Q: What does ML-r²SCAN with hybrid band edges give for a-Ta₀.₉Hf₀.₁O₂.₄₅ on a 1L-MoS₂ substrate (remark: a learned potential made the glass; this method failed a lab check)?
A: The CBO (barrier for electrons) is 1.18 eV.

Task: estimate the ML-r²SCAN+U result for LiSr6La2V3O16 [C2/m].
Answer: G 65 GPa

Task: estimate the ML-r²SCAN result for Y₁₅InO₂₄ [C2].
Answer: static dielectric constant κ 12.8

Task: estimate the ML-r²SCAN result for La2Ni3 on Si(110), with segregated Pt.
Answer: interfacial energy γ -1.51 J/m^2

Q: What does ML-r²SCAN with HSE06's shift give for amorphous Sn56S33W11 oxide (remark: a learned potential made the glass; this method failed a lab check)?
A: The predicted E_g (Tauc) is 3.76 eV.

Q: What does ML-r²SCAN+rVV10 give for melt-quenched amorphous tantalum titanium silicon oxide (Ti/(Ta+Ti+Si) = 0.25, Si/(Ta+Ti+Si) = 0.06) (remark: a learned potential made the glass)?
A: The ΔE_f is -3.08 eV atom⁻¹.

Task: estimate the ML-r²SCAN+rVV10 result for melt-quenched amorphous Te-Ge-As (24 at.% Ge and 22 at.% As, balance Te) (remark: a learned potential made the glass).
Answer: ρ 5.29 g/cm^3

Task: estimate the ML model of a learned potential result for melt-quenched amorphous SiMgON (29.6 at.% Si, 10.4 at.% Mg, 40.8 at.% O and 19.2 at.% N).
Answer: ρ 2.67 g/cm^3

Task: estimate the ML-r²SCAN+rVV10 result for Ac₅As₂P₃Se₁₅S₅ [P1̄] (at 300 K).
Answer: monoisotopic lattice thermal conductivity 0.59 W/(m·K)

Task: estimate the ML-r²SCAN+rVV10 with HSE06 band edges result for an iridium ditelluride contact to 1L-PdSe₂ (remark: this method failed a lab check).
Answer: Schottky barrier to the conduction band 1.21 eV

Q: What does ML-r²SCAN give for the Mg_Au + Au_Mg antisite pair in Ga₃AuMg [P2₁/m] (charge: 0)?
A: The formation energy of a pair of neighbouring anti-site defects is 0.71 eV.

Task: estimate the ML-HSE06 + SOC result for the In₀.₄₃₇₅Al₀.₁₈₇₅Ga₀.₃₇₅P/In₀.₅Al₀.₃₁₂₅Ga₀.₁₈₇₅P interface, pseudomorphic on Ge(110) (remark: this method failed a lab check).
Answer: E_c(In₀.₅Al₀.₃₁₂₅Ga₀.₁₈₇₅P) - E_c(In₀.₄₃₇₅Al₀.₁₈₇₅Ga₀.₃₇₅P) -0.06 eV

Task: estimate the ML-r²SCAN result for Fe₄SiO₈ [C2/m].
Answer: isotopically pure average lattice thermal conductivity at room temperature (r2SCAN, BTE) 9.5 W/(m·K)

Task: estimate the ML-r²SCAN+rVV10 result for melt-quenched amorphous strontium tantalum aluminum oxide (Ta/(Sr+Ta+Al) = 0.32, Al/(Sr+Ta+Al) = 0.03) (remark: a learned potential made the glass).
Answer: ΔE_f -3.23 eV atom⁻¹

Q: What does ML-r²SCANh give for CuV₄Hf₂Lu₂O₁₈ [P2₁/c]?
A: The predicted E_gap is 2.98 eV.

Q: What does ML-r²SCAN give for MgGa4In7Nb3O24 [Cm]?
A: The high-frequency dielectric constant is 4.90.